Estimated by a model fitted to DFT

Compound  Functional  Remark  W_sep [J m-2]
Fm-3m La(100) on P6222 TaGe2(10-11)  surrogate r2SCAN+rVV10  -  3.11
W5Si3(110) (I4/mcm)/ThTe(110) (Pm-3m) interface  surrogate r2SCAN+rVV10  -  2.51
CoB(210) (Pnma)/V6Si5(011) (Ibam) interface  surrogate r2SCAN+rVV10  -  3.96
Ni3S2(10-11) (R32)/CdS(10-10) (P6_3mc) interface  surrogate r2SCAN+rVV10  this method failed a lab check: work of separation  0.86
Os(10-11) (P6_3/mmc)/Zr2N2S(0001) (P6_3/mmc) interface  surrogate r2SCAN+rVV10  this method failed a lab check: work of separation  2.81
Cu(100) (Fm-3m)/TiSb2(110) (I4/mcm) interface  surrogate r2SCAN+rVV10  -  2.25
Cmc21 Bi2GeO5(100) on Fm-3m K2Se(110)  surrogate r2SCAN+rVV10  -  0.94
Au(111) (Fm-3m)/AgI(110) (F-43m) interface  surrogate r2SCAN+rVV10  this method failed a lab check: work of separation  0.81
Ta(110)/LaInO3(001) (orthorhombic perovskite structure)  surrogate r2SCAN+rVV10  this method failed a lab check: a work of adhesion's change between two substrates  3.73
SrMg(100) (Pm-3m)/KMgH3(100) (Pm-3m) interface  surrogate r2SCAN+rVV10  this method failed a lab check: work of separation  0.57
La(0001) (P6_3/mmc)/NaTmS2(0001) (R-3m) interface  surrogate r2SCAN+rVV10  this method failed a lab check: work of separation  1.29
MgAu(110) (Pm-3m)/FePd(001) (P4/mmm) interface  surrogate r2SCAN+rVV10  -  2.96
VTc(100) (Pm-3m)/PrCd(100) (Pm-3m) interface  surrogate r2SCAN+rVV10  -  3.51
P-6m2 ZrTe(10-10) on I41/a BaMoO4(112)  surrogate r2SCAN+rVV10  this method failed a lab check: work of separation  0.53
P42/mnm Ti2N(210) on P63/mmc WS2(0001)  surrogate r2SCAN+rVV10  this method failed a lab check: work of separation  1.86
BaNb7O9(001) (P4/mmm)/Li2PdO2(011) (Immm) interface  surrogate r2SCAN+rVV10  this method failed a lab check: work of separation  1.08
I4/mmm BaO2(001) on Pnma La2TiO5(001)  surrogate r2SCAN+rVV10  -  1.14
MgPd(100) (Pm-3m)/Y2C(0001) (R-3m) interface  surrogate r2SCAN+rVV10  -  3.4
MoSi2(001) (I4/mmm)/VB(010) (Cmcm) interface  surrogate r2SCAN+rVV10  -  4.51
Sr(001) on LaOBr(001) (matlockite structure)  surrogate r2SCAN+rVV10  this method failed a lab check: a work of adhesion's change between two substrates  0.37
TaO2(100) (P4_2/mnm)/Ag2SeO4(001) (Fddd) interface  surrogate r2SCAN+rVV10  this method failed a lab check: work of separation  2.58
Nb3Pt(110) (Pm-3n)/Mo2GaC(0001) (P6_3/mmc) interface  surrogate r2SCAN+rVV10  -  4.98
P63/mmc V2AlC(0001) on I4/mcm Ta2Si(211)  surrogate r2SCAN+rVV10  -  5.17
ZnV2O6(001) (C2/m)/Bi2O2Se(103) (I4/mmm) interface  surrogate r2SCAN+rVV10  -  0.66
InGaAs2(100) (P-4m2) [zincblende (110)]/In4Se3(010) (Pnnm) interface  surrogate r2SCAN+rVV10  -  0.48
ScSi(001) (Cmcm)/TaAs(001) (I4_1md) interface  surrogate r2SCAN+rVV10  -  3.36
Pd3Sn(110) (Pm-3m)/TiB2(10-12) (P6/mmm) interface  surrogate r2SCAN+rVV10  -  3.89
Fm-3m TbAs(100) on Fm-3m RbF(100)  surrogate r2SCAN+rVV10  this method failed a lab check: work of separation  0.57
I4/mcm TiSb2(101) on Fm-3m Li3Sb(110)  surrogate r2SCAN+rVV10  this method failed a lab check: work of separation  1.06
PdAs2(100) (Pa-3)/PtGe2(010) (Pnnm) interface  surrogate r2SCAN+rVV10  -  1.89
Ni(100) (Fm-3m)/MoO2(100) (P2_1/c) interface  surrogate r2SCAN+rVV10  -  2.27
Nb(110) (Im-3m)/K2SnCl6(110) (Fm-3m) interface  surrogate r2SCAN+rVV10  this method failed a lab check: work of separation  1.76